Estimates, from a fitted model

ML-estimated θ_D [kelvin]:
Rb2TiO3 (rubidium titanium oxide) = 282
intermetallic SrPt2Ga9 = 248
SmIrGe (samarium iridium germanide) = 279
hexagonal intermetallic Zr2W3Ru (P63/mmc) = 312
Ni4In2Zr4LaGe7 = 346
Pt3Sn2AgNbLa = 175
Sr3In2Ge24Pd9 = 232
V0.21Nb0.79 = 273
PrAg2Ge (praseodymium silver germanide) = 226
FeTe3.63Ir2Se0.37 = 200
BaNiAs = 231
HfSbIr = 274
intermetallic ZrCu4.34Ag0.66 = 326
Mg2Mn (P63/mmc) = 389
cubic intermetallic Mn2Al (Fm-3m) = 581
intermetallic LaIn0.4Al1.6 = 314
intermetallic SrCo2 = 237
Li2Hf(HS)6 = 246
Sc3Ge (scandium germanide) = 376
cubic TiAl0.3Si0.7Co2 (Fm-3m) = 514
YNi2Ge2 (yttrium nickel germanide) = 349
SrSb3 (strontium antimonide) = 184
trigonal Ag2FeV2CaO8 (P-3) = 379
CCr1.89Fe0.11Ge = 494